monolayer HfS2 contacted by Ag(110)
functional: ML-r2SCAN+rVV10 with HSE06 band edges
remark: this method failed a lab check
ΦBn: 0.2 eV

monolayer SnSe contacted by Ti3C2Cl2
functional: ML-r2SCAN+rVV10 with HSE06 band edges
remark: this method failed a lab check
ΦBn: 1.3 eV

monolayer SnS2 on Co(10-10)
functional: ML-r2SCAN+rVV10 with HSE06 band edges
remark: this method failed a lab check
ΦBn: 0.7 eV

monolayer MoS2 on TiS2
functional: ML-r2SCAN+rVV10 with HSE06 band edges
remark: this method failed a lab check
ΦBn: 1.6 eV

monolayer phosphorene contacted by ZrTe2
functional: ML-r2SCAN+rVV10 with HSE06 band edges
remark: this method failed a lab check
ΦBn: 1.1 eV

monolayer MoSe2 contacted by Cu(111)
functional: ML-r2SCAN+rVV10 with HSE06 band edges
remark: this method failed a lab check
ΦBn: 0.6 eV

monolayer antimonene contacted by Ag(111)
functional: ML-r2SCAN+rVV10 with HSE06 band edges
remark: this method failed a lab check
ΦBn: 0.6 eV

monolayer α-In2Se3 (tetrahedral In down) contacted by Ni(100)
functional: ML-r2SCAN+rVV10 with HSE06 band edges
remark: this method failed a lab check
ΦBn: 0.2 eV